Surrogate-model predictions

Ta₂N(0001) [P3̄1m]/SrZn₂P₂(0001) [P3̄m1] interface
functional: ML-r²SCAN+rVV10
remark: this method failed a lab check: work of separation
work of separation: 2.7 J/m²

Mg(0001) [P6₃/mmc]/TiH₂(101) [I4/mmm] interface
functional: ML-r²SCAN+rVV10
work of separation: 1.8 J/m²

NiSi₂(110) [Fm3̄m]/NbIr₃(111) [Pm3̄m] interface
functional: ML-r²SCAN+rVV10
work of separation: 4.3 J/m²

NiAl(110) bonded to NaCl(001) (rock salt structure)
functional: ML-r²SCAN+rVV10
remark: this method failed a lab check: a work of adhesion's change between two substrates
work of separation: 0.3 J/m²

Co₂MnGe(110) [Fm3̄m]/KTaO₃(110) [Pm3̄m] interface
functional: ML-r²SCAN+rVV10
remark: this method failed a lab check: work of separation
work of separation: 1.4 J/m²

BaAgP(101̄0) [P6₃/mmc]/BeO(112̄0) [P6₃mc] interface
functional: ML-r²SCAN+rVV10
work of separation: 0.4 J/m²

TaSi₂(101̄0) [P6₄22]/Nb₃Te(110) [Pm3̄n] interface
functional: ML-r²SCAN+rVV10
work of separation: 4.8 J/m²

Mg(0001) bonded to TiSi₂(010) (C49 structure)
functional: ML-r²SCAN+rVV10
remark: this method has passed no lab check, and failed one on pairs that react
work of separation: 1.8 J/m²

Ba₂ZnO₃(001) [C2/c]/CaSnO₃(011̄2) [R3̄] interface
functional: ML-r²SCAN+rVV10
work of separation: 1.4 J/m²

Pbcn Mo2C(101) on I4/mmm HfH2(101)
functional: ML-r²SCAN+rVV10
work of separation: 3.2 J/m²

Pm-3m ErMg(110) on R-3c LaAlO3(10-14)
functional: ML-r²SCAN+rVV10
remark: this method failed a lab check: work of separation
work of separation: 2.5 J/m²

Y(0001) on W2C(111) (ζ-Fe2N structure)
functional: ML-r²SCAN+rVV10
remark: this method has passed no lab check, and failed one on pairs that react
work of separation: 3.4 J/m²

Sb(0001) bonded to SnO₂(101) (rutile structure)
functional: ML-r²SCAN+rVV10
remark: this method failed a lab check: a work of adhesion's change between two substrates
work of separation: 0.6 J/m²

R-3c Ni3C(10-14) on P63/mcm Zr5Ge3(10-10)
functional: ML-r²SCAN+rVV10
work of separation: 4.4 J/m²

MoTe₂(001) [P2₁/m]/ZrO₂(111) [Fm3̄m] interface
functional: ML-r²SCAN+rVV10
remark: this method failed a lab check: work of separation
work of separation: 0.4 J/m²

SrSnO₃(001) [Pnma]/SrZrO₃(110) [Pm3̄m] interface
functional: ML-r²SCAN+rVV10
work of separation: 3.1 J/m²

AgMg(110) on YVO4(110) (zircon structure)
functional: ML-r²SCAN+rVV10
remark: this method failed a lab check: a work of adhesion's change between two substrates
work of separation: 0.8 J/m²

Pnma SrRuO3(010) on Fm-3m YP(100)
functional: ML-r²SCAN+rVV10
work of separation: 3.4 J/m²

Mo₃Ga(100) [Pm3̄n]/NbAs(001) [I4₁md] interface
functional: ML-r²SCAN+rVV10
work of separation: 5.3 J/m²

Fd-3m LuIr2(110) on Fm-3m Cu(111)
functional: ML-r²SCAN+rVV10
work of separation: 3.6 J/m²

ZnFe₂O₄(100) [Fd3̄m]/Ba₂MgWO₆(100) [Fm3̄m] interface
functional: ML-r²SCAN+rVV10
work of separation: 1.9 J/m²

I4/mmm TiAl3(112) on P63/mmc Hf(0001)
functional: ML-r²SCAN+rVV10
work of separation: 3.7 J/m²

BaSrTi₂O₆(100) [I4mm] [perovskite (110)]/AlGaAs₂(112) [P4̄m2] [zincblende (110)] interface
functional: ML-r²SCAN+rVV10
work of separation: 1.2 J/m²

P-3m1 Cs2PtC2(11-20) on R-3m GaGeTe(0001)
functional: ML-r²SCAN+rVV10
work of separation: 0.4 J/m²

Pt(001) bonded to NbB(010) (CrB structure)
functional: ML-r²SCAN+rVV10
remark: this method has passed no lab check, and failed one on pairs that react
work of separation: 5.6 J/m²

TaN(100) [Fm3̄m]/TiW(100) [Fd3̄m] [bcc (100)] interface
functional: ML-r²SCAN+rVV10
work of separation: 5.6 J/m²

V₃Sn(100) [Pm3̄n]/YSi₂(001) [I4₁/amd] interface
functional: ML-r²SCAN+rVV10
work of separation: 2.9 J/m²

Cu₃Sn(021) [Pmmn]/Nb₄AlC₃(0001) [P6₃/mmc] interface
functional: ML-r²SCAN+rVV10
work of separation: 3.6 J/m²

Co(0001) on SiO2(110) (rutile structure)
functional: ML-r²SCAN+rVV10
remark: this method failed a lab check: a work of adhesion's change between two substrates
work of separation: 1.2 J/m²

Y₃Ge₅(010) [Fdd2]/BaAl₂Te₄(100) [P4/nbm] interface
functional: ML-r²SCAN+rVV10
remark: this method failed a lab check: work of separation
work of separation: 0.5 J/m²

CaWO₄(001) [I4₁/a]/HfS₃(001) [P2₁/m] interface
functional: ML-r²SCAN+rVV10
work of separation: 0.3 J/m²

P63/mmc AuSn(0001) on P63/mmc K3P(0001)
functional: ML-r²SCAN+rVV10
remark: this method failed a lab check: work of separation
work of separation: 1.5 J/m²